# Machine-learning estimates for known or invented materials

Crystal	Symmetry	Case	Method	Remark	Formation energy E_f of the defect with charge 0 for a Fermi level at the top of the valence band [eV]
P₄ON₆	Pnnm, No. 58	interstitial hydrogen atom (Hᵢ), under the most favorable growth conditions for the defect	ML-r²SCAN with HSE06 band edges	further charges may be stable	2.71